{"compound": "PtSe₂(0001) [P-3m1] on an Al₂O₃(11-23) [R-3c] substrate", "method": "ML-r²SCAN+rVV10", "potential step due to the interface dipole [eV]": -0.3}
{"compound": "B₆O(0001) [R-3m] on a CoSb₃(110) [Im-3] substrate", "method": "ML-r²SCAN+rVV10", "potential step due to the interface dipole [eV]": 0.8}